Estimates for ideal, clean interfaces

interface between TiAl(101) and Li-terminated LiAlO2(101) by estimated r2SCAN+rVV10 (remark: this method failed a lab check: a work of adhesion's change between two substrates) → work of separation 1.1 J/m^2
Pu2C3-type Y2C3(100) on tetragonal ZnGa2Se4(001) by estimated r2SCAN+rVV10 (remark: this method failed a lab check: work of separation) → work of separation 2.6 J/m^2
cubic HoTl(100) on antifluorite Na2O(110) by estimated r2SCAN+rVV10 (remark: this method failed a lab check: work of separation) → work of separation 1.9 J/m^2
cubic ZrN(100) on SiO2(100) (I-42d) by estimated r2SCAN+rVV10 (remark: this method failed a lab check: work of separation) → work of separation 2.1 J/m^2